Output of a DFT surrogate for known or invented materials (not calculations).

We ran ML-r²SCAN+rVV10 with HSE06 band edges on a tetragonal Sr2Nb5O9 (001) contact on orthorhombic LaScO3 (100) (remark: this method failed a lab check) and found that its Schottky barrier height for electrons is 1.97 eV. When crystalline CuIr on amorphous Al2O3 is calculated with ML-r²SCAN (remark: a learned potential made the glass), the ideal work of separation with unrelaxed surfaces is 1.21 J m-2. When orthorhombic CaTiO3 (Pnma, orthorhombic) is calculated with ML-HSE06, the predicted band-gap energy is 3.94 eV. We ran ML-r²SCAN on orthorhombic MgTl3Pd3F17 (Pnma, orthorhombic) and found that its valence-band hole effective mass is 7.4 m_e. We ran ML-r²SCAN+rVV10 with HSE06 band edges on Zr_S in orthorhombic BaPdS (Cmcm, orthorhombic) (at the defect's most favorable μ limit) (remark: further charges may be stable) and found that its defect formation energy at mid-gap is 4.39 eV. We ran ML-r²SCAN on amorphous SiO2/HfO2 with a mixed-oxide dipole layer (75% U, 25% Be) (remark: a learned potential made the glass; this method failed a lab check; the HfO2 is largely crystalline) and found that its threshold voltage shift is -0.142 V. When Pnma GeS(100) on R-3m PtCoO2(01-12) is calculated with ML-r²SCAN+rVV10 (remark: this method failed a lab check), the interface separation energy is 0.99 J m-2. We ran ML-r²SCAN on orthorhombic Na5WS4N (Cmc2_1, orthorhombic) and found that its low-frequency dielectric constant is 7.1. When the (100) monoclinic La2SbO5 surface (P2_1/c, monoclinic) is calculated with ML-r²SCAN, the ionisation energy is 5.07 eV. We ran ML-r²SCAN+rVV10 with HSE06 band edges on a cubic Ge (110)/monoclinic As2Te3 (201) junction and found that its ΔE_v (Ge relative to As2Te3) is 0.47 eV. When LaAlxSc1−xO3 (x = 0.5)/AgTaO3, strained to SrTiO3 (001) is calculated with an ML model of a dielectric-dependent hybrid+SOC (remark: this method failed a lab check), the ΔE_v (LaAl0.5Sc0.5O3 relative to AgTaO3) is -0.73 eV. When tetragonal Th5Cu4Zn4 (I4/m, tetragonal) is calculated with ML-r²SCAN, the modulus of rigidity is 24.3 GPa. When a (311)-oriented surface of orthorhombic Am2O2(CO3) (Cmcm, orthorhombic) is calculated with ML-r²SCAN, the surface energy γ is 0.76 J m-2. We ran ML-r²SCAN on LaRu2 on O-terminated diamond(001) and found that its interface energy per unit area is -4.72 J m-2. When F on S's site in Zn4(Ba2S6)3 (C2/m) (in the growth that favours it most) is calculated with ML-r²SCAN+rVV10 with HSE06 band edges (remark: further charges may be stable), the defect formation energy at mid-gap is 1.01 eV. We ran ML-r²SCAN on the (101) tetragonal La2TlIn surface (P4/mmm, tetragonal) and found that its DFT-r2SCAN OH adsorption energy is -2.21 eV. We ran ML-r²SCAN on amorphous Zr24Y30Cu31Ti15 (remark: a learned potential made the glass) and found that its ρ is 5.88 g/cm³. When amorphous 61HfO2–16SiO2–12TiO2–11BaO (mol%) is calculated with ML-r²SCAN with HSE06's shift (remark: a learned potential made the glass; this method failed a lab check), the predicted Tauc gap is 4.50 eV. We ran ML-r²SCAN+rVV10 on Pnma ZrPtGe(100) on F-43m CdS(100) (remark: this method failed a lab check) and found that its interface separation energy is 2.78 J m-2. When the (010) orthorhombic KSbTeSe surface (Pbcm, orthorhombic) is calculated with ML-r²SCAN+rVV10, the ionisation energy is 4.35 eV. When an ilmenite-type CaSnO3 (0001)/hexagonal SrAgP (10-14) junction, lattice match 2 is calculated with ML-r²SCAN+rVV10 with HSE06 band edges, the ΔE_v (CaSnO3 relative to SrAgP) is -4.69 eV. We ran ML-r²SCAN+rVV10 on the Al3Sc (111)/NiGe (111) (MnP type) interface (remark: this method failed a lab check) and found that its work of interfacial separation per unit area is 2.45 J m-2. We ran ML-r²SCAN on V_Y^{0} in cubic Ca2YPt2 (I-43d, cubic) (Y-rich chemical potentials) and found that its formation enthalpy is 2.16 eV. When the (001) tetragonal Rb2MgSnSe4 surface (I-42m, tetragonal) (from the bulk band edges) is calculated with ML-HSE06, the ionisation energy is 4.48 eV. When the (10-11) rhombohedral ZrNb3O6 surface (R-3, rhombohedral) is calculated with ML-r²SCAN, the ionisation energy is 4.29 eV. We ran ML-r²SCAN on Co15Ni2Sn (P4/nmm) and found that its plasma frequency is 5.13 eV. When the (010) orthorhombic BaV10O15 surface (Cmce, orthorhombic) is calculated with ML-r²SCAN+U, the ionisation energy is 4.14 eV. We ran ML-r²SCAN+rVV10 with HSE06 band edges on P63/mmc Be(0001) on F-43m CdTe(100) (remark: this method failed a lab check) and found that its Schottky barrier height for electrons is 0.61 eV. When orthorhombic KAgUS3 (Cmcm, orthorhombic) is calculated with ML-HSE06, the ε_∞ is 5.27. We ran ML-r²SCAN+U+rVV10 on the (010) orthorhombic PdF5 surface (Pbcm, orthorhombic) (from the bulk band edges) and found that its ionisation energy is 9.63 eV. When Zn(0001) on YF3(001) (β-YF3 structure) is calculated with ML-r²SCAN+rVV10 with HSE06 band edges, the Schottky barrier height for electrons is 4.16 eV. We ran ML-r²SCAN with HSE06 band edges on Li_Zn in monoclinic ZnBe2Se3 (Cc, monoclinic) (remark: further charges may be stable) and found that its ε(0/1−) − E_v is 0.21 eV.